Surrogate-model predictions

| Formula | Theory | Remark | Result |
|---|---|---|---|
| rhombohedral Sb(0001)/trigonal IrGe<sub>4</sub>(10-10) interface | ML-predicted r²SCAN+rVV10 | - | ideal work of separation (W<sub>sep</sub>) 0.86 J m⁻² |
| tetragonal AgGaSe<sub>2</sub>(101)/tetragonal AgInS<sub>2</sub>(101) interface | ML-predicted r²SCAN+rVV10 | - | ideal work of separation (W<sub>sep</sub>) 0.81 J m⁻² |
| tetragonal BaTiO<sub>3</sub>(110)/tetragonal ZnGeAs<sub>2</sub>(101) interface | ML-predicted r²SCAN+rVV10 | - | ideal work of separation (W<sub>sep</sub>) 0.72 J m⁻² |
| fcc Pb(100)/cubic Pd<sub>16</sub>S<sub>7</sub>(110) interface | ML-predicted r²SCAN+rVV10 | - | ideal work of separation (W<sub>sep</sub>) 2.09 J m⁻² |
| tetragonal TiAl<sub>3</sub>(101)/tetragonal SrMoO<sub>4</sub>(101) interface | ML-predicted r²SCAN+rVV10 | this method failed a lab check: work of separation | ideal work of separation (W<sub>sep</sub>) 1.01 J m⁻² |
| D022 NbGa<sub>3</sub>(001)/cubic YZn(100) interface | ML-predicted r²SCAN+rVV10 | - | ideal work of separation (W<sub>sep</sub>) 2.81 J m⁻² |
| Fe(110) on TaN(10−10) (tungsten carbide structure) | ML-predicted r²SCAN+rVV10 | this method has passed no lab check, and failed one on pairs that react | separation work 3.08 J m⁻² |
| Sr(001)/CeO<sub>2</sub>(110) interface | ML-predicted r²SCAN+rVV10 | this method failed a lab check: a work of adhesion's change between two substrates | separation work 2.15 J m⁻² |
| cubic ScPd<sub>3</sub>(100)/hexagonal Zr<sub>5</sub>Al<sub>3</sub>C(10-10) interface | ML-predicted r²SCAN+rVV10 | - | ideal work of separation (W<sub>sep</sub>) 4.18 J m⁻² |
| Zn(0001)/B-terminated Ta<sub>2</sub>B(001) interface | ML-predicted r²SCAN+rVV10 | this method has passed no lab check, and failed one on pairs that react | separation work 2.32 J m⁻² |
| cubic TiN(100)/cubic LaPb<sub>3</sub>(111) interface | ML-predicted r²SCAN+rVV10 | - | ideal work of separation (W<sub>sep</sub>) 0.96 J m⁻² |
| orthorhombic PbCl<sub>2</sub>(001)/trigonal CaMg<sub>2</sub>As<sub>2</sub>(0001) interface | ML-predicted r²SCAN+rVV10 | - | ideal work of separation (W<sub>sep</sub>) 0.78 J m⁻² |